Properties predicted by machine learning for possibly hypothetical materials (not simulated directly).

[ML-r²SCAN+rVV10 with HSE06 band edges] Pnma TcP3(100) on P42/mnm TiO2(110): conduction band lineup (TcP3 measured from TiO2) = 0.0 eV
[ML-r²SCAN] Hf3Al7CoCu [P-42m]: lowest-energy plasmon = 17 eV
[ML-r²SCAN+U] Co2MoBr4O19 [P-1]: min(E_non-FM) − EFM = -2 meV per magnetic atom
[ML-r²SCAN] Ti6Zn6Pd3Au4 [R-3m]: energy of formation including the spin-orbit interaction = -0.4 eV per atom
[ML-r²SCAN] Zr34Sn7As2P7C19 [R3m]: cohesive energy with SOC = 6.6 eV per atom
[ML-r²SCAN] LaBaPd2Si2 [P-3m1]: reflectance (λ = 450 nm) = 38 %
[ML-r²SCAN] NpTe [P63/mmc]: imaginary part of the interband dielectric function at 3 eV = 5.2
[ML-r²SCAN] Zr6Sc12Mn3Ir10Pd5 [P4mm]: imaginary part of the interband dielectric function at 5 eV = 12